1. Zr2CuSi4(021) (Cmcm): ML-r²SCAN electron work function 4.69 eV
2. Mo2TaIn(111) (Fm-3m): ML-r2SCAN+rVV10 electron work function 4.42 eV
3. Hf3O(0001) (R-3c): ML-r²SCAN electron work function 4.28 eV
4. Li2GdV2O6 (P4/mmm), (201) surface: ML-r²SCAN electron work function 3.06 eV